Surrogate-model predictions

crystal & method & interface separation energy [J m⁻²] \\
\hline
P63mc ZnS(0001)A [4H polytype] on P-3m1 MgBe2N2(0001) & ML-r2SCAN+rVV10 & 0.3 \\